Predictions of a model fitted to DFT for known or invented materials:

ML-r2SCAN meta-GGA predicts that the BiLu/zirconia interface (remark: a learned potential made the glass) has a unrelaxed work of separation of 2.24 J/m².
ML-r2SCAN+rVV10 gives cubic cesium bromide (100)/cubic lanthanum phosphide (100) (remark: this method failed a lab check) a work of separation of 0.37 J/m².
ML-HSE06 hybrid DFT predicts that orthorhombic dibarium germanate(001) surface (No. 70) (from the bulk band edges) has an ionization energy of 6.60 eV.
an ML model of the study of a defect (r2SCAN+rVV10, against HSE06's band edges) predicts that Be on the Ga site in tetragonal AgMg2GaTe4 (No. 121) (remark: further charges may be stable) has a defect's formation energy in mid-gap, under the growth that favours it of 0.20 eV.
ML-r2SCAN+rVV10 with HSE06 band edges predicts that the 1L-HfS2/cobalt(0001) interface (remark: this method failed a lab check) has an electron barrier of 0.30 eV.
ML-r2SCAN meta-GGA predicts that a-SiO2/(Dy,Li)Ox/a-HfO2 (Dy:Li = 75:25 in the interlayer) (remark: a learned potential made the glass; this method failed a lab check; the HfO2 is largely crystalline) has a threshold shift of -0.568 V.
ML-r2SCAN+rVV10 gives rhombohedral lanthanum aluminate (11-20)/cubic magnesium aluminate (110) (remark: this method failed a lab check) a work of separation of 3.40 J/m².
ML-r2SCAN meta-GGA predicts that hexagonal GdNi4B(10-11) surface (No. 191) has a surface energy of 2.06 J/m².
ML-r2SCANh gives orthorhombic Dy2Ag2TeSe3 (No. 19) (remark: without LO-TO splitting) a highest zone-center phonon of 195 cm⁻¹.
ML-RPBE predicts that tetragonal In2AuSn(110) surface (No. 123) has an adsorption energy of H by RPBE of 0.43 eV.
ML-r2SCAN+rVV10 gives the 1L-SnO/ruthenium aluminide (110) interface a unrelaxed work of separation of 2.01 J/m².
ML-r2SCAN meta-GGA predicts that tetragonal Th2TiTaN (No. 123) has a predicted band gap of 0.00 eV.
ML-r2SCAN meta-GGA gives Br solute in Cu at 550 K a free energy of segregation to grain boundaries of -1.14 eV.
an ML model of a learned potential predicts that amorphous La60Si30Na10 oxynitride with 27% N has a density of 5.21 g/cm³.
ML-r2SCAN+U+rVV10 predicts that KCeCl3 (Pnma) has a hole mass of 11.8 m_e.
ML-r2SCAN+rVV10 gives C8H34Co4N4O18P6 (P-1) a bulk modulus of 28.6 GPa.
ML-r2SCAN meta-GGA gives hexagonal PrPd2Ga3 (No. 191) (remark: 4f levels left out) a predicted band gap of 0.00 eV.
ML-r2SCAN+rVV10 gives the nickel monoaluminide (110)/platinum silicide (111) interface (remark: this method failed a lab check) a work of separation of 2.68 J/m².
ML-r2SCAN meta-GGA gives a neutral In vacancy in hexagonal Mg6InN5 (No. 193) (In-rich regime) a formation energy of 4.08 eV.
ML-r2SCAN with HSE06 band edges gives Cu vacancy in Cu2ZnSiSe2Te2 (C2) (remark: further charges may be stable) a transition level above valence band (0/-1) of 0.04 eV.
ML-r2SCAN+U predicts that the (010) surface of AgMgNiF6 (C2/c) (from the bulk band edges) has an ionization energy of 7.08 eV.
ML-r2SCAN meta-GGA predicts that monoclinic C6H14N4 (No. 14) has a mean linear thermal expansion at 300 K of 25.6 ppm/K.
ML-r2SCAN+rVV10 predicts that amorphous Si72La23Al5 oxynitride with 26% N (remark: a learned potential made the glass) has a density of 3.70 g/cm³.
ML-r2SCAN+rVV10 with HSE06 band edges predicts that the tetragonal InGaAs2(112) [zincblende (110)]/tetragonal barium titanate (100) interface has a valence offset (film less substrate) of 2.65 eV.